Machine-learning estimates, not calculations

crystal; symmetry; system; method; remark; result
3C-carborundum; F-43m; C_Si–Na_Si center; ML-HSE; -; binding energy Eb for C_Si⁰ + Na_Si⁺¹ -> (C_Si–Na_Si)⁺¹ (energy cost of separating the pair) 1.1 eV
c-boron nitride; -; Mo_B–V_N center; ML-HSE; shallow levels aren't counted; E(+2/+3) - E_VBM 0.86 eV
calcium difluoride; Fm-3m; Y_Ca–H_i center; ML-predicted HSE; -; binding energy Eb for Y_Ca⁺¹ + H_i⁻¹ -> (Y_Ca–H_i)⁰ (energy cost of separating the pair) 1.03 eV
alpha-quartz GeO2; P3121; Li on Ge's site next to interstitial H; ML-estimated HSE; -; binding energy Eb for Li_Ge⁺¹ + H_i⁺¹ -> (Li_Ge–H_i)⁺² (energy cost of separating the pair) 0.7 eV